Estimates for ideal, clean interfaces

When face-centered cubic Pd (111) deposited on rhombohedral KSmS$_{2}$ (0001) is calculated with ML-predicted r2SCAN+rVV10 (remark: this method failed a lab check: work of separation), the work of separation is 0.46 J/m².